According to ML-r2SCAN+rVV10, monoclinic K₄Ca₄Zn₃Bi₄As₂ [P2/c, #13] (temperature: 300 K) has a lattice thermal conductivity (c) of 0.71 W/(m K). According to ML-DFT-r2SCAN, orthorhombic La₂RhSn₄ [Amm2, #38] has a mean sound speed of 2.32 km/s. At the ML-DFT-r2SCAN level, Pd2Ga17 [R-3m] shows an interband ε2 (0.5 eV) of 209. At the ML-DFT-r2SCAN level, tetragonal Zr₅Mg₃ [P4/mmm, #123] shows an elastic constant (C44) of 61.4 GPa.